# A fitted model's guesses for materials that may not exist (not first-principles results)

## NbSe2/ML SnS
ML-r2SCAN+rVV10 results
unrelaxed separation energy per unit area: 0.40 J m-2

## monolayer MoSe2 on 1T-TaSe2
ML-r2SCAN+rVV10 results
unrelaxed separation energy per unit area: 0.30 J m-2

## Ni(100)/ML h-BN
ML-r2SCAN+rVV10 results
unrelaxed separation energy per unit area: 0.83 J m-2

## ZrC(100)/ML GaTe
ML-r2SCAN+rVV10 results
unrelaxed separation energy per unit area: 0.44 J m-2